Surrogate-model predictions

formula  method  remark  work of separation W_sep [J/m^2]
ZnSiN₂(100) (Pna2₁) covered by Cu₂MgSiS₄(110) (Pmn2₁)  ML-estimated r2SCAN+rVV10  -  0.79
Ni(001)/Nb₂C(0001) (anti-CdI2 type) interface  ML-estimated r2SCAN+rVV10  this method has passed no lab check, and failed one on pairs that react  5.35
CuCl(100) (F4̄3m) covered by AlGaN₂(010) (Pmc2₁) [wurtzite (10-10)]  ML-estimated r2SCAN+rVV10  -  0.92
K(110)/Ti₂N(110) (anti-rutile type) interface  ML-estimated r2SCAN+rVV10  this method has passed no lab check, and failed one on pairs that react  1.01
ZnF₂(110) (P4₂/mnm) covered by Li₂S(110) (Fm3̄m)  ML-estimated r2SCAN+rVV10  -  0.71
Pa-3 PdSb2(111) on P63/mmc BaAgP(0001)  ML-estimated r2SCAN+rVV10  this method failed a lab check: work of separation  1.05
W(110) (Pm3̄n) covered by ScS(100) (Fm3̄m)  ML-estimated r2SCAN+rVV10  -  2.43
LaAsTe(101) (Pnma) covered by Cu(110) (Fm3̄m)  ML-estimated r2SCAN+rVV10  this method failed a lab check: work of separation  1.21
CdTe(110) (F4̄3m) covered by RuSi(110) (P2₁3)  ML-estimated r2SCAN+rVV10  -  1.41
MoP₂(111) (Cmc2₁) covered by Sb(0001) (R3̄m)  ML-estimated r2SCAN+rVV10  -  0.83
Cu₃Al(100) (Pmmn) covered by Fe₃O₄(111) (Fd3̄m)  ML-estimated r2SCAN+rVV10  -  2.31
NbIr₃(100) (Pm3̄m) covered by Ag(111) (Fm3̄m)  ML-estimated r2SCAN+rVV10  -  3.36